Estimates, from a fitted model

For each compound: ML-estimated θ_D [K]; ML-estimated highest phonon frequency [cm^-1]; ML-estimated temperature of fusion [K]; ML-estimated thermal conductivity [W/(cm K)]
Sc<sub>2</sub>Se<sub>3</sub> [Ia-3] = 296 286 1823 0.0311
TaGa<sub>3</sub>Eu = 266 239 1500 0.124
Gd3Hf2Ba3Ag3Te13 = 174 177 1437 0.0053
DyY2Co13 = 334 294 1531 0.157
SbPt<sub>2</sub>Pb = 165 178 1217 0.231
KErLi2Zn2Ag = 193 320 718 0.250
Co<sub>5</sub>MnAs<sub>3</sub> = 345 340 1247 0.0297
TlMgNd [P-62m] = 240 203 1257 0.0188